Estimated by a model fitted to DFT

[estimated HSE06] monoclinic ordered Hf0.5Zr0.5O2 (Pc), Mn at the Zr position complexed with Na at the Hf position, an ordered alloy: pair binding energy (Mn(Zr)^{+} + Na(Hf)^{+} → (Mn(Zr)-Na(Hf))^{2+}, positive means attraction) = 0.6 eV
[ML-predicted HSE06] wurtzite BeO (P63mc), Re on Be's site next to Sr on Be's site (remark: shallow levels aren't counted): trap level E_t − E_v (0/-) = 7.19 eV
[estimated HSE06] 4H-SiC (P63mc), Sc on Si's site next to interstitial N (remark: shallow levels aren't counted): trap level E_t − E_v (+/0) = 0.62 eV
[ML-estimated HSE06] MgO, Cd at the Mg position complexed with F at the O position: pair binding energy (E_F at midgap, positive means attraction) = 0.13 eV
[estimated HSE06] alpha-Al2O3, Fe at the Al position complexed with S at the O position: pair binding energy (Fe(Al)^{+} + S(O)^{2+} → (Fe(Al)-S(O))^{3+}, positive means attraction) = 0.66 eV
[estimated HSE06] AlN, Sc at the Al position complexed with Sr at the Al position: pair binding energy (Sc(Al)^{0} + Sr(Al)^{2+} → (Sc(Al)-Sr(Al))^{2+}, positive means attraction) = -0.02 eV
[ML-predicted HSE06] monoclinic HfO2 (P2_1/c), P at the Hf position complexed with interstitial Cr: pair binding energy (P(Hf)^{3-} + Cr(i)^{-} → (P(Hf)-Cr(i))^{4-}, positive means attraction) = 1.33 eV
[surrogate HSE06] AsGa, Al at the Ga position complexed with an As-on-Ga antisite defect: pair binding energy (Al(Ga)^{0} + As(Ga)^{0} → (Al(Ga)-As(Ga))^{0}, positive means attraction) = 0.08 eV